Surrogate-model predictions

ML-estimated r²SCAN+rVV10 predicts that hexagonal zinc oxide (0001)B/rhombohedral AgScO2(0001) has a work of separation W_sep of 2.19 J/m². ML-estimated r²SCAN+rVV10 predicts that tetragonal CuPN2(101)/hexagonal SrCuAs(10-10) has a work of separation W_sep of 2.36 J/m².